Learned estimates of DFT results (not simulated directly):

When CsAlP<sub>2</sub>S<sub>7</sub> [#5] is calculated with ML-r²SCAN + SOC, the spin splitting of the valence band is 0.42 meV.
We ran ML-r²SCAN + SOC on Ba<sub>3</sub>MgGeP<sub>4</sub> [#52] and found that its spin splitting of the valence band is 0.00 meV.
When HgH<sub>2</sub>SeCl<sub>2</sub> [#36] is calculated with ML-r²SCAN + SOC, the spin splitting of the valence band is 4.94 meV.
We ran ML-r²SCAN + SOC on C6H9BrN2O6As2 [P-1] and found that its spin splitting of the valence band is 0.00 meV.
When Sr<sub>2</sub>MnBi<sub>4</sub>O<sub>10</sub> [#8] is calculated with ML-r²SCAN + SOC, the spin splitting of the valence band is 4.44 meV.
We ran ML-r²SCAN + SOC on MgGa<sub>2</sub>Se<sub>4</sub> [#82] and found that its spin splitting of the valence band is 2.07 meV.
When KNaSeF<sub>6</sub> [#149] is calculated with ML-r²SCAN + SOC, the spin splitting of the valence band is 0.22 meV.
When MgCoSn<sub>2</sub>O<sub>6</sub> [#63] is calculated with ML-r²SCAN + SOC, the spin splitting of the valence band is 0.00 meV.